Surrogate-model predictions

compound; space group; system; method; remark; result
zinc-blende GaAs; F-43m; complex of Al occupying one Ga site and interstitial Mn at nearest-neighbour separation; ML-estimated HSE06; -; binding energy of the neutral pair 0.11 eV
A-La2O3; -; N_O substitutional defect with substitutional Ga on the La site as its nearest neighbour; surrogate HSE06; -; binding energy (positive if they attract) (between neutral defects) 0.35 eV
CoSi2; Fm-3m; O on the Co site paired with a Co vacancy, fluorite-type; ML-estimated r2SCAN; -; kinetic barrier to long-range diffusion 3.09 eV
HfZrO4; Pc; interstitial C and interstitial F on neighbouring sites, an ordered alloy; estimated HSE06; -; energy released by the reaction C_i(0) + F_i(-1) → C_i–F_i(-1) 0.5 eV
θ-Al2O3; C2/m; As on O's site next to Ca on Al's site; ML-estimated HSE06; -; binding energy, neutral complex from neutral partners 2.47 eV
Sc2O3; -; Te(O) diffusing via V(O) in the +2 charge state, bixbyite; ML-HSE06; -; activation energy for migration 2.9 eV
SiC; P63mc; interstitial Zr [+2], 4H; surrogate HSE06; -; migration enthalpy 2.14 eV
quartz-type GeO2; -; diffusing Pd interstitials with charge +1; surrogate r2SCAN; -; migration enthalpy 0.51 eV
α-quartz SiO2; P3221; F_O-Cr_i pair; estimated HSE06; shallow levels aren't counted; transition level above valence band (+1/0) 4.99 eV
monoclinic HfO2; -; one Sc atom in place of a host Hf atom and Fe at an interstitial site on neighbouring sites; estimated HSE06; shallow levels aren't counted; transition level below conduction band (-2/-3) 0.02 eV
β-Ga2O3; -; interstitial O atom next to Zn on the Ga sublattice; surrogate HSE06; -; binding energy (Fermi level at the conduction band's bottom) -0.63 eV
ZrO2; -; W on interstitial sites carrying total charge +3, tetragonal; surrogate r2SCAN; -; migration barrier 2.36 eV
HfSiO4; I41/amd; substitutional N on the O sublattice paired with an extra, interstitial Fe atom; ML-predicted HSE06; shallow levels aren't counted; location of ε(-1/-3) above the valence band edge 6.98 eV
zinc-blende InP; F-43m; complex of substitutional F on the P site and the In vacancy at nearest-neighbour separation; ML-predicted HSE06; -; binding energy with pair and constituents neutral 3.28 eV
rhombohedral LaAlO3; -; 1NN complex of an extra C atom between lattice sites with Hf on the La sublattice; surrogate HSE06; -; binding energy (positive if they attract) (Hf_La(+1) + C_i(-2) → Hf_La–C_i(-1)) 1.35 eV
rock-salt MgO; -; vacancy of Mg next to interstitial Fe; ML-predicted HSE06; shallow levels aren't counted; (+1/0) level measured from the valence band maximum 2.41 eV
ZnSe; -; 0 state of W_Zn bound to a nearest-neighbour Zn vacancy, zinc-blende; estimated HSE06; -; energy barrier for diffusion (excluding formation) 1.98 eV
C; -; Br interstitial with charge 0, diamond-cubic; ML-r2SCAN; -; migration barrier 4.95 eV
zinc-blende ZnS; F-43m; complex of the Ti-on-Zn substitution and H at an interstitial site at nearest-neighbour separation; surrogate HSE06; -; association energy for Ti_Zn(+2) + H_i(+1) → Ti_Zn–H_i(+3) -0.86 eV
BeO; P63mc; interstitial Sc atom in charge state +3, wurtzite; ML-r2SCAN; -; diffusion barrier 2.09 eV
wurtzite ZnO; -; interstitial O beside Cu in place of one Zn atom; ML-estimated HSE06; -; complex binding energy for total charge +1 0.62 eV
anatase TiO2; -; V_Ti-Be_i complex; surrogate HSE06; shallow levels aren't counted; E(+2/-2) − E_VBM 1.59 eV
alpha-SnO; -; one S atom in place of a host O atom and the Mn_i defect on neighbouring sites; ML-estimated HSE06; -; energy released by the reaction S_O(0) + Mn_i(+3) → S_O–Mn_i(+3) 0.08 eV
silicon; -; palladium on the silicon site next to a Li_i interstitial; ML-predicted HSE06; shallow levels aren't counted; ε(+1/0) referenced to the valence band edge 0.49 eV